# Learned estimates of DFT results for possibly hypothetical materials (not first-principles results)

[ML-r2SCAN meta-GGA] MnGaB3O7 in C2/m: second-order elastic constant C13 = 115 GPa
[ML-r2SCAN meta-GGA] Cu2NiSn6 in Cmmm: visible transmittance T_vis at a film thickness of 10 nm = 15.2 %
[ML-r2SCAN+rVV10] chromium copper telluride CrCuTe₂ in P3m1: modulus of elasticity = 62 GPa
[ML-r2SCAN+rVV10] Rh(111) on V-terminated A15-structured V₃Si(001) (remark: this method failed a lab check): interfacial work of adhesion (bounded above by 2γ of the metal) = 5.3 J/m^2
[ML-r2SCAN meta-GGA] potassium barium ruthenium oxide KBa₃RuO₆ in R3̄c: estimated band gap with SOC = 1.51 eV
[ML-r2SCAN meta-GGA] Al2FeBiC in P4/mmm: rms electron group velocity at EF = 4.97 ×10⁵ m/s
[ML-r2SCAN meta-GGA] YTa5W2 in I4/mmm: cohesive energy of the solid = 7.40 eV per atom
[ML-r2SCAN+rVV10] Ca₂MgSbAs in P2₁/m: estimated change in the smallest direct energy gap per unit volumetric strain = 1.86 eV
[ML-r2SCAN meta-GGA] MgHf2Co4Zn in P-1: worst-axis ρ0λ = 32.4 ×10⁻¹⁶ Ω m²
[ML-r2SCAN meta-GGA] Gd₂Sr intermetallic in P6₃/mmc: maximum local magnetic moment = 7.3 μB
[ML-r2SCAN+U+rVV10] K2MoCl6 in C2/m, (131) surface: estimated energy gap at the surface = 1.19 eV
[ML-r2SCAN meta-GGA] Ba₃Ca₆Zr₂₈Cu₄Rh in R3m: absorptive part ε2 of the interband dielectric function averaged from 800 to 2500 nm = 45.8
[ML-r2SCAN meta-GGA] CaCoZn in Pnma, (001) surface: azimuthally averaged tensile surface stress = 0.80 N/m
[ML-r2SCAN+rVV10] Sr₆Ca₄Y₅Ti₅As₂₀ in P2/m (remark: probably metallic, and in good metals electrons carry most of the heat): κ_min = 0.651 W/mK
[ML-r2SCAN+U] Mn2TiO4 in Pbam: logarithmic volume derivative of the magnetic moment = 0.12
[ML-r2SCAN+rVV10 shifted to the HSE06 gap] platinum vanadium fluoride PtV₄F₁₂ in I4̄3m: photon energy hν at the 1 per micron onset of direct absorption = 2.28 eV